ML-r2SCAN+U predicts that the (001) surface of SnMoF6 in C2/m (from the bulk band edges) has an ionization potential (IP) of 6.70 eV.
ML-HSE06 hybrid DFT gives the (041) surface of BaTiS3 in Cmc21 (from the bulk band edges) an ionization potential (IP) of 5.65 eV.
ML-r2SCAN meta-GGA predicts that the KSr₅RhO₈ (011̄2) surface in R3̄c (from the bulk band edges) has an ionization potential (IP) of 2.34 eV.
ML-HSE06 hybrid DFT gives the LaY₃Sc₄N₈ (213̄4) surface in R3̄m (from the bulk band edges) an ionization potential (IP) of 3.38 eV.
ML-r2SCAN meta-GGA gives the zircon DyVO₄ (101) surface (from the bulk band edges) (remark: 4f levels left out) an ionization potential (IP) of 6.10 eV.
ML-HSE06 hybrid DFT predicts that the C₄H₁₁N₂O₆P (101̄) surface in P2₁ (from the bulk band edges) has an ionization potential (IP) of 7.38 eV.
ML-r2SCAN+rVV10 predicts that the ordered Mg₀.₄Cd₀.₂Zn₀.₄Se (1110) surface in I4̄m2 (from the bulk band edges) has an ionization potential (IP) of 6.11 eV.
ML-HSE06 hybrid DFT predicts that the (112) surface of Sr3AlHO4 in I4/mcm (from the bulk band edges) has an ionization potential (IP) of 3.63 eV.
ML-HSE06 hybrid DFT predicts that a (010)-oriented surface of CaBiO(VO₄) in P1̄ (from the bulk band edges) has an ionization potential (IP) of 7.82 eV.
ML-r2SCAN meta-GGA gives the K₂Au₂ThTe₄ (001) surface in C2/m (from the bulk band edges) an ionization potential (IP) of 2.76 eV.
ML-r2SCAN meta-GGA predicts that the Gd₁₄Y₂Nb₇SbO₄₀ (100) surface in P1 (from the bulk band edges) has an ionization potential (IP) of 3.06 eV.
ML-HSE06 hybrid DFT gives the Sr₂ZnCo₂SnO₇ (100) surface in P2₁ (from the bulk band edges) an ionization potential (IP) of 5.44 eV.
ML-r2SCAN meta-GGA predicts that the Bi(CO₃)F (101̄0) surface in P6̄2m (from the bulk band edges) has an ionization potential (IP) of 7.14 eV.
ML-HSE06 hybrid DFT gives the (-111) surface of K3CrF12 in P-1 (from the bulk band edges) an ionization potential (IP) of 9.62 eV.
ML-r2SCAN+rVV10 gives the Ag₂HfO₃ (201̄) surface in C2/m (from the bulk band edges) an ionization potential (IP) of 5.76 eV.
ML-r2SCAN meta-GGA gives the GaAl₅O₉ (101̄0) surface in P3c1 (from the bulk band edges) an ionization potential (IP) of 7.90 eV.
ML-r2SCAN meta-GGA gives the Cs₁₂Se₃SO₂ (121) surface in I4/m (from the bulk band edges) an ionization potential (IP) of 2.27 eV.
ML-r2SCAN meta-GGA gives the Sr₂Sn₃O₈ (101) surface in C2/m (from the bulk band edges) an ionization potential (IP) of 6.59 eV.
ML-r2SCAN+rVV10 gives the K₆CaSe₄ (101̄0) surface in P6₃mc (from the bulk band edges) an ionization potential (IP) of 3.28 eV.
ML-r2SCAN+rVV10 predicts that the AgGe₄N₂H₄Cl₂ (100) surface in C2/m (from the bulk band edges) has an ionization potential (IP) of 5.23 eV.
ML-r2SCAN meta-GGA predicts that the Y₂O₃ (100) surface in C2/m (from the bulk band edges) has an ionization potential (IP) of 5.90 eV.
ML-HSE06 hybrid DFT predicts that the Ni₂Rh₂O₅ (001) surface in Pba2 (from the bulk band edges) has an ionization potential (IP) of 6.42 eV.
ML-HSE06 hybrid DFT predicts that the FeV(BO₃)₂ (211̄) surface in P2/c (from the bulk band edges) has an ionization potential (IP) of 7.00 eV.
ML-HSE06 hybrid DFT predicts that the (100) surface of YScO3 in Pnma (from the bulk band edges) has an ionization potential (IP) of 7.10 eV.